Values estimated by a neural network for materials that may not exist (not calculations):

Sr$_3$P$_2$O$_8$(0001)/SrTa$_2$O$_6$(100) heterostructure / ML-r2SCAN+rVV10 with HSE06 band edges / hole barrier from Sr$_3$P$_2$O$_8$ into SrTa$_2$O$_6$: 1.44 eV
AgMoO$_3$ in #221 / ML-r2SCAN / predicted bandgap: 0.00 eV
SrMgP$_3$O$_2$N$_5$ in #14, $\mathrm{Al_{Mg}}$ / ML-HSE06 (remark: further charges may be stable) / transition level ε(+/0) measured from the VBM: 4.91 eV
K$_2$Zn$_2$Si$_8$O$_{19}$ in #5 / ML-HSE06 / high-frequency dielectric constant ε$_∞$: 2.35